This document contains no calculations or measurements, only machine-learned estimates of what each named method would give. Some random noise has been added.

Based on estimated HSE06, the binding energy (positive if they attract) (between neutral defects) for a Sr dopant on an Al site neighboring a H dopant on an O site (Sr_Al–H_O) in θ-aluminum(III) oxide (C2/m) is estimated at 1.8 eV.
For C on S's site next to interstitial Ru in 2H-WS2 (P63/mmc), we find the estimated HSE06 complex binding energy (energy cost of separating the pair) for neutral pair from neutral constituents to be 2.8 eV.
With the estimated HSE06 functional, the complex binding energy (neutral defects, positive = bound) for Pd on W's site next to interstitial Sc in 2H-WSe2 (P63/mmc) works out to 2.1 eV.
Estimated HSE06 puts the binding energy (positive if they attract) (between neutral defects) for an O–B defect pair (O$_\text{i}$–B$_\text{Ce}$) in fluorite ceria at 0.5 eV.
Estimated HSE06 predicts the E_b for neutral pair from neutral constituents (positive = bound) for an Al–Ag defect pair (Alᵢ–Agᵢ) in CuAu-type In₀.₅Ga₀.₅As (an ordered alloy) to be 0.5 eV.
In estimated HSE06, the association energy (neutral pair from neutral constituents, energy cost of separating the pair) associated with the Na_i–Sb_O center in anatase titanium dioxide (I41/amd, #141) is 1.7 eV.
The estimated HSE06 result for the binding energy of the complex (positive = bound) for neutral defects of the (Scᵢ–H_{O}) defect complex in monoclinic Ga₂O₃ is -0.2 eV.
The predicted binding energy of the complex (neutral defects, energy cost of separating the pair) for a vacancy of O next to interstitial Pd in HfZrO4 (Pc, an ordered alloy), using estimated HSE06, is 3.4 eV.
With exchange and correlation described by estimated HSE06, the binding energy (neutral defects, energy released on pairing) for a pair made of gold replacing tin and chromium replacing tin in rutile SnO2 is 1.0 eV.
Here the E_b for neutral pair from neutral constituents (energy cost of separating the pair) for a vacancy of P next to interstitial W in zinc-blende GaP (F-43m) is given by estimated HSE06 as 2.74 eV.
Estimated HSE06 puts the binding energy (positive if they attract) (between neutral defects) for interstitial Ru next to interstitial Ta in wurtzite ZnO (P63mc) at 2.1 eV.
Applied to a Na–Cl defect pair (Na_i–Cl_i) in cubic zinc sulphide, estimated HSE06 gives the binding energy of the complex (> 0 is attractive) for neutral pair from neutral constituents as 3.5 eV.
The estimated HSE06 result for the association energy (energy released on pairing) for neutral defects of the Co-Ru pair ($\mathrm{Co_{i}}$–$\mathrm{Ru_{i}}$) in cassiterite (SnO$_2$) is -0.80 eV.
In the case of v_O–Ba_Ge in quartz-type germanium(IV) oxide, the E_b (neutral pair from neutral constituents, positive if bound) from estimated HSE06 is about 5.6 eV.
The table lists the estimated HSE06 E$_b$ (> 0 is attractive) for neutral defects for a pair made of a Na interstitial defect and S on the As site in CuAu-type In$_{0.5}$Ga$_{0.5}$As (alloy in an ordered configuration) as 0.2 eV.
Within estimated HSE06, the Eb (neutral pair from neutral constituents, isolated defects minus complex) for an interstitial Hf atom next to a H dopant on an O site in quartz-type germanium dioxide comes to 1.5 eV.
The value we adopt for the estimated HSE06 pair binding energy for neutral pair from neutral constituents (positive if bound) of B on Ti's site next to interstitial Ag in tetragonal SrTiO3 (I4/mcm) is 4.56 eV.
